Properties predicted by machine learning (not calculations)

* LaBe2Pb4Cl2F13 (P1, No. 1): ML-r2SCAN+rVV10 hydrostatic bulk modulus 45 GPa
* Fe7GeAl4 (P-3m1, No. 164): ML-r2SCAN wavelength (dip in reflectance) 489 nm
* Tl2ThTe3 (P6_3/mcm, No. 193): ML-DD-r2SCANH with spin-orbit coupling excess of the least direct gap over the band gap by DD-r2SCANH 0.24 eV
* LiNbMoO6 (P3, No. 143): ML-r2SCAN shifted to the HSE06 gap refractive index at 589 nm (across c) 2.3
* Ba3GdLuS6 (R-3c, No. 167): ML-r2SCAN+rVV10 distance to the next conduction band of its spin 0.0 eV
* VGaO4 (I4_1/amd, No. 141): ML-r2SCAN vibrational free energy (200 K) 66 meV/atom
* PuGa2TeO6 (C2/c, No. 15): ML-r2SCAN+U distance to the next conduction band of its spin 0.0 eV
* AuSn6Se3S2 (C2/m): ML-r2SCAN+rVV10 width of hyperbolic range 0.00 eV